# Output of a DFT surrogate for known or invented materials (not simulated directly)

Within ML-r2SCAN+rVV10 on a learned potential's paths, barium diffusion via vacancies in BaSe (Fm-3m) (ion charge: 2, path: the easiest) is found to have a migration barrier of 1.78 eV.

melt-quenched amorphous cobalt-hydrogen (63 at.% Co and 37 at.% H, mass density 2.156 g cm⁻³) was studied in ML-r2SCAN+rVV10 (remark: a learned potential made the glass), where its formation energy equals 0.24 eV/atom.

NiGa on a GaP(100) substrate was studied in ML-r2SCAN, where its interface energy equals 0.99 J/m².

Within ML-r2SCAN, melt-quenched amorphous germanium-tellurium-sulfur (33 at.% Ge, 24 at.% Te and 43 at.% S) (remark: a learned potential made the glass) is found to have a static dielectric constant of 11.2.

the MgCo–ZrO2 interface was studied in ML-r2SCAN (remark: a learned potential made the glass), where its unrelaxed work of separation equals 1.97 J/m².

YAgSrS3 (Pnma) was studied in ML-r2SCAN, where its hole mass equals 1.04 m_e.

Within ML-r2SCAN with HSE06 band edges, ZrRh3 on c-BN(110) (remark: this method failed a lab check) is found to have an electron barrier of 2.97 eV.

RbUF5 (C2/c) was studied in ML-r2SCAN+U, where its hole mass equals 33 m_e.

Within an ML model of a dielectric-dependent hybrid+SOC, the PbHfO3–SrSnO3 heterointerface on a (001) SrTiO3 substrate (remark: this method failed a lab check) is found to have a hole barrier from the first layer into the second of 1.61 eV.

Within ML-r2SCAN, a pair of Ni_Sc and Sc_Ni antisite defects in Sc2Ni (I4/mcm) (charge: 0) is found to have an energy to exchange two nearby atoms of 2.04 eV.

Within ML-HSE06, Cs2DyLuO2S2 (Pm) (remark: 4f levels left out) is found to have a predicted band gap of 3.75 eV.

A neutral N vacancy in Ca11Th3Mg2N6 (Immm) (N-rich) was studied in ML-r2SCAN, where its defect formation energy equals 3.56 eV.

Within ML-r2SCAN+rVV10, KMgSb (P-3m1) is found to have a bulk modulus of 24.5 GPa.

Within ML-r2SCAN+rVV10, Na4PbP6O18 (P1) is found to have a predicted band gap of 5.34 eV.

Within ML-r2SCAN+U, Rb2YNp3O12 (P-1) is found to have a shear modulus of 28.7 GPa.

Within ML-r2SCAN+rVV10 with HSE06 band edges, a gallium vacancy in GaS (R3m) (remark: further charges may be stable) is found to have a transition level above valence band (0/-1) of 0.22 eV.